Machine-learning estimates, not calculations

{"compound": "hexagonal La2O3", "system": "In on La's site next to interstitial H", "method": "ML-predicted HSE06", "binding energy (positive if they attract) (In_La(-2) + H_i(-1) → In_La–H_i(-3)) [eV]": 0.02}
{"compound": "α-Al2O3", "system": "P on the O sublattice as a nearest neighbour of a single Y atom replacing Al", "method": "estimated HSE06", "binding energy for all-neutral constituents [eV]": 0.22}
{"compound": "bixbyite In2O3", "space_group": "Ia-3", "system": "nearest-neighbour configuration of an interstitial N atom and Si substituting for In", "method": "ML-predicted HSE06", "remark": "shallow levels aren't counted", "thermodynamic charge transition level (+2/+1) from the valence band [eV]": 1.78}
{"compound": "3C-SiC", "space_group": "F-43m, #216", "system": "complex formed by a phosphorus atom occupying a silicon lattice site and a vanadium atom occupying a carbon lattice site", "method": "ML-HSE06 hybrid DFT", "E_bind (positive if bound) for n-type limit, EF = Ec [eV]": 0.98}
{"compound": "beta-Si3N4", "space_group": "P63/m", "system": "nearest-neighbour pair of one In atom in place of a host Si atom and a single Sc atom replacing Si", "method": "ML-estimated HSE06", "remark": "shallow levels aren't counted", "transition level above valence band (0/-1) [eV]": 0.64}
{"compound": "wurtzite BeO", "system": "Li atom occupying a Be site next to substitutional Ti on the Be sublattice", "method": "surrogate HSE06", "remark": "shallow levels aren't counted", "transition level above valence band (+1/0) [eV]": 4.6}
{"compound": "zinc-blende GaP", "system": "O_P-F_i complex", "method": "ML-predicted HSE06", "binding energy (positive if they attract) (O_P(+1) + F_i(-1) → O_P–F_i(0)) [eV]": 1.6}
{"compound": "2H-MoS2", "space_group": "P63/mmc", "system": "P occupying one S site and Be occupying one Mo site side by side", "method": "ML-predicted HSE06", "binding energy (positive if they attract) (Be_Mo(0) + P_S(-1) + 2 h⁺ → Be_Mo–P_S(+1)) [eV]": 1.38}
{"compound": "diamond-cubic Ge", "space_group": "Fd-3m", "system": "O_Ge-K_i complex", "method": "ML-HSE06", "remark": "shallow levels aren't counted", "transition level above valence band (+1/0) [eV]": 0.39}
{"compound": "α-quartz SiO2", "system": "C on the Si sublattice paired with Li at a site normally held by Si at nearest-neighbour distance", "method": "ML-predicted HSE06", "binding energy (positive if they attract) (C_Si(0) + Li_Si(0) → C_Si–Li_Si(0)) [eV]": 1.6}
{"compound": "wurtzite AlN", "space_group": "P63mc", "system": "single As atom replacing N as a nearest neighbour of an extra Na atom between lattice sites", "method": "ML-predicted HSE06", "neutral binding energy [eV]": 0.22}
{"compound": "h-BN", "system": "Al_B-Se_N pair", "method": "ML-HSE06", "binding energy of the 0 complex [eV]": 1.49}